GdSiIn (21-30) surface in P-62m
functional: an ML model of the study of adsorption in HSE06 (starting from r2SCAN's structures)
HSE06 ΔE<sub>ads</sub>(H): -0.46 eV

AlCu<sub>2</sub>Nd<sub>2</sub> (001) surface in Immm
functional: an ML model of the study of adsorption in HSE06+D4 (starting from r2SCAN's structures)
E<sub>ads</sub> of NH<sub>3</sub> (HSE06+D4): -0.86 eV

PtSn<sub>7</sub>Fe<sub>2</sub>Zn<sub>6</sub> (40-1) surface in C2/m
functional: an ML model of the study of adsorption in HSE06+D4 (starting from r2SCAN+rVV10's structures)
HSE06-D4 E<sub>ad</sub> of H: -0.27 eV

Sn<sub>6</sub>Ag<sub>14</sub>PrSr<sub>2</sub> (100) surface in F-43m
functional: an ML model of the study of adsorption in HSE06 (starting from r2SCAN+rVV10's structures)
HSE06 ΔE<sub>ads</sub>(H): -0.16 eV

MgCu<sub>2</sub>Zr (110) surface in Fm-3m
functional: an ML model of the study of adsorption in HSE06 (starting from r2SCAN+rVV10's structures)
ΔE<sub>ads</sub>(CO) at the HSE06 level: -2.52 eV

Zn2Ni2AlSi6 in R3m, (02-21) surface
functional: ML-r2SCAN
meta-GGA (r2SCAN) adsorption energy for *F: -1.60 eV

Zn<sub>15</sub>Hg (10-10) surface in P-6m2
functional: ML-RPBE
hydrogen adsorption energy calculated with the RPBE functional: 0.37 eV

Pt<sub>3</sub>Te (11-22) surface in P-31c
functional: ML-r2SCAN
meta-GGA (r2SCAN) adsorption energy for *H: -0.46 eV

V<sub>2</sub>Y<sub>2</sub>N<sub>3</sub> (001) surface in C2/m
functional: ML-RPBE
CO adsorption energy using the revised PBE functional of Hammer, Hansen and Nørskov: -1.91 eV

Mg<sub>3</sub>SeS<sub>2</sub> (110) surface in Cmc2<sub>1</sub>
functional: ML-RPBE
hydrogen adsorption energy calculated with the RPBE functional: 1.97 eV

Co<sub>6</sub>FeY<sub>4</sub>Si<sub>3</sub>C<sub>4</sub> (001) surface in P2/m
functional: ML-r2SCAN
meta-GGA (r2SCAN) adsorption energy for *O: -2.06 eV

InGa2AlO6 in C2/m, (31-1) surface
functional: ML-RPBE
hydrogen adsorption energy calculated with the RPBE functional: 0.18 eV

InTlSc<sub>4</sub>Se<sub>2</sub> (21-30) surface in P-6m2
functional: ML-r2SCAN
meta-GGA (r2SCAN) adsorption energy for *O: -2.58 eV

SrCa4Ag5 in P4/mmm, (211) surface
functional: ML-RPBE
hydrogen adsorption energy calculated with the RPBE functional: -0.36 eV

W<sub>2</sub>RhBa<sub>2</sub>TlO<sub>9</sub> (10-11) surface in P-3m1
functional: an ML model of the study of adsorption in HSE06 (starting from r2SCAN's structures)
HSE06 ΔE<sub>ads</sub>(H): -0.69 eV

LaAlN<sub>2</sub> (001) surface in P4/mmm
functional: ML-RPBE
hydrogen adsorption energy calculated with the RPBE functional: -0.32 eV

Cu<sub>2</sub>TlTiLaCsO<sub>5</sub> (100) surface in C2
functional: an ML model of the study of adsorption in HSE06 (starting from r2SCAN's structures)
HSE06 ΔE<sub>ads</sub>(F): -0.24 eV

SnH2 in Pbcn, (010) surface
functional: an ML model of the study of adsorption in HSE06 (starting from r2SCAN's structures)
ΔE<sub>ads</sub>(OH) at the HSE06 level: 1.01 eV

AgPt<sub>2</sub> (10-10) surface in P-3m1
functional: ML-RPBE
hydrogen adsorption energy calculated with the RPBE functional: -0.45 eV

Ba(O2)3 in Pmc21, (011) surface
functional: ML-RPBE
CO adsorption energy using the revised PBE functional of Hammer, Hansen and Nørskov: -0.38 eV

NiLaTe<sub>2</sub> (101) surface in P4/mmm
functional: ML-RPBE
hydrogen adsorption energy calculated with the RPBE functional: -0.18 eV

(010)-oriented Ca2In6FeBi2Ir surface in Cmc2_1
functional: ML-r2SCAN
meta-GGA (r2SCAN) adsorption energy for *H: -0.19 eV

Zr<sub>4</sub>YK<sub>6</sub>Se<sub>10</sub> (0001) surface in R3m
functional: ML-RPBE
hydrogen adsorption energy calculated with the RPBE functional: -0.02 eV

AgAlTe2 in I-42d, (001) surface
functional: ML-RPBE
hydrogen adsorption energy calculated with the RPBE functional: 0.63 eV

Bi<sub>4</sub>Ag<sub>2</sub>Pt<sub>3</sub> (0001) surface in P-3m1
functional: ML-r2SCAN
r²SCAN adsorption energy of OH: 0.45 eV

CoPSe (110) surface in P2<sub>1</sub>3
functional: an ML model of the study of adsorption in HSE06+D4 (starting from r2SCAN's structures)
E<sub>ads</sub> of OH (HSE06+D4): -0.44 eV

AlZr<sub>2</sub>C (10-10) surface in P6<sub>3</sub>/mmc
functional: ML-RPBE
CO adsorption energy using the revised PBE functional of Hammer, Hansen and Nørskov: -1.61 eV

Tb4GeSi3 in Pmm2, (001) surface
functional: ML-RPBE
nitrogen adsorption energy calculated with the RPBE functional: -0.65 eV

YPtGe in Pnma, (112) surface
functional: an ML model of the study of adsorption in HSE06+D4 (starting from r2SCAN's structures)
HSE06-D4 E<sub>ad</sub> of H: -0.60 eV

GaNbIr<sub>2</sub> (112) surface in I4/mmm
functional: ML-BEEF-vdW, on RPBE's structures
BEEF-vdW oxygen adsorption energy E<sub>ads</sub>: -0.71 eV

Na3PdCu3 in I4mm, (001) surface
functional: ML-RPBE
CH<sub>3</sub> adsorption energy using the revised PBE functional of Hammer, Hansen and Nørskov: 0.95 eV

Sn<sub>5</sub>Cu<sub>3</sub>Sr<sub>2</sub> (010) surface in Ibam
functional: an ML model of the study of adsorption in HSE06+D4 (starting from r2SCAN's structures)
HSE06-D4 E<sub>ad</sub> of H: -0.14 eV